ScOBr (scandium oxide bromide) in Pmmn, Se dopant on a Br site, in the growth regime where the defect forms most readily
functional: ML-r2SCAN+rVV10 with HSE06 band edges
remark: further charges may be stable
energy of formation for net charge +2 with the electron chemical potential at the VBM: -0.6 eV

Au1 Ge2 Pd9 in P4/mmm
functional: ML-DFT (r2SCAN)
resistivity × MFP along the best axis: 14 ×10⁻¹⁶ Ω m²

Al2 Au2 Pd1 in I4/mmm
functional: ML-DFT (r2SCAN)
total solar absorptance of an opaque surface: 29 %

Zn(0001) on Zr-ended ZrB2(0001) (aluminium diboride structure)
functional: ML-r2SCAN+rVV10
remark: this method failed a lab check
Young–Dupré contact angle: 0 deg

Ra5Ta4O15 in P-3m1, Ti on Ta's site, in the growth that favours it most
functional: ML-r2SCAN with HSE06 band edges
remark: further charges may be stable
energy of formation for net charge 0 with the electron chemical potential at the VBM: 1.2 eV

Br10 Cu1 Mn6 Sc6 Zr2 in Imm2
functional: ML-r2SCAN+rVV10
predicted E_g^SOC: 0.0 eV

Bi3 In1 Se6 in P21/m
functional: ML-r2SCAN+rVV10 shifted to the HSE06 gap
birefringence at 589 nm: 0.5

Bi1 Cu1 S2 in Pnma, P dopant on a S site
functional: ML-r2SCAN+rVV10 with HSE06 band edges
remark: further charges may be stable
donor ionization energy (+/0): 1.2 eV

Li1 Pa1 S4 Sn1 in Imma
functional: ML-r2SCAN with spin–orbit coupling
k-linear spin-splitting coefficient of the valence band: 0.000 eV Å

Al2 Cr1 Fe1 Rh2 Ti2 in P-4m2
functional: ML-DFT (r2SCAN)
μ_0M: 0.22 T

La2PdCuGe4 in Fddd
functional: ML-DFT (r2SCAN)
average sound speed v_avg: 2.9 km/s

Ga2 Mo1 O6 Zr1 in C2/c
functional: ML-r2SCAN+U
C66: 51 GPa

Cl6 Na1 Pb1 Rb1 in P312
functional: ML-r2SCAN+rVV10
m_h* (ab plane): 15 mₑ

Cr2 Mo1 V3 in R-3m
functional: ML-DFT (r2SCAN)
product of resistivity and electron mean free path along the least favourable axis: 14 ×10⁻¹⁶ Ω m²

Mo1 O4 Sn1 in P213
functional: ML-r2SCAN with spin–orbit coupling
spin-splitting parameter α of the conduction band: 0.214 eV Å

Pt7 Rh4 Ti1 in P-1
functional: ML-DFT (r2SCAN)
root-mean-square Fermi velocity: 2.8 ×10⁵ m/s